Estimated by a model fitted to DFT

At the ML-HSE06 level, scandium incorporated on the silicon sublattice complexed with gold incorporated on the silicon sublattice (Sc_Si–Au_Si) in 4H-SiC (remark: shallow levels aren't counted) shows a (-1/-2) thermodynamic transition level above the valence band edge of 1.3 eV.